{"compound": "hexagonal Ti", "space_group": "P6₃/mmc", "system": "isolated Ni impurity", "method": "ML-r2SCAN", "enthalpy of solution from the pure element [eV]": 0.3}
{"compound": "amorphous Si84Ba6Al5B5 oxynitride with 82% N", "method": "ML-r2SCAN+rVV10", "remark": "a learned potential made the glass", "formation energy [eV per atom]": -1.4}
{"compound": "(0 0 1) triclinic Ge₁₆HF₃₁ surface", "space_group": "P1", "system": "from the bulk band edges", "method": "ML-r2SCAN", "VBM depth below vacuum [eV]": 6.9}
{"compound": "monoclinic K₁₆GeSi₇Se₈S₁₆", "space_group": "Cm", "method": "ML-r2SCAN+rVV10", "remark": "without LO-TO splitting", "highest optical phonon frequency at Γ [1/cm]": 577}